Estimates for ideal, clean interfaces

P6₃/mmc Ti(101̄0)/P6/mmm ThNi₂(101̄0) interface by ML-r2SCAN+rVV10 => work of separation W_sep 4.94 J/m²
Fm-3m Rh(100) on Pnma LaGaO3(100) by ML-r2SCAN+rVV10 (remark: this method failed a lab check: work of separation) => work of separation W_sep 1.84 J/m²
CuAu(101) on YAlO3(100) (orthorhombic perovskite structure) by ML-r2SCAN+rVV10 (remark: this method failed a lab check: a work of adhesion's change between two substrates) => work of separation W_sep 1.08 J/m²
Fm3̄m Yb(110)/P3̄1c Ti₃O(101̄0) interface by ML-r2SCAN+rVV10 => work of separation W_sep 1.8 J/m²
P-3m1 Hf2N2S(0001) on I41/amd TbVO4(100) by ML-r2SCAN+rVV10 => work of separation W_sep 1.25 J/m²
R3̄m CdCl₂(0001)/C2/m Lu₂Si₂O₇(110) interface by ML-r2SCAN+rVV10 => work of separation W_sep 0.35 J/m²
Al₃Sc(111)/MnP-type NiGe(011) by ML-r2SCAN+rVV10 (remark: this method has passed no lab check, and failed one on pairs that react) => work of separation W_sep 2.36 J/m²
F4̄3m SiC(110)/Fm3̄m GeTe(110) interface by ML-r2SCAN+rVV10 => work of separation W_sep 2.13 J/m²
P6₃/mmc V₂GaC(0001)/Im3̄m W(110) interface by ML-r2SCAN+rVV10 => work of separation W_sep 6.06 J/m²
R3̄m Ti₅Al₂C₃(0001)/Fd3̄m SrPd₂(110) interface by ML-r2SCAN+rVV10 => work of separation W_sep 3.39 J/m²
Fm3̄m ScS(100)/Fm3̄m VH₂(111) interface by ML-r2SCAN+rVV10 => work of separation W_sep 1.14 J/m²
P6₃/mmc Os(0001)/P2₁/m TaSe₃(001) interface by ML-r2SCAN+rVV10 => work of separation W_sep 1.95 J/m²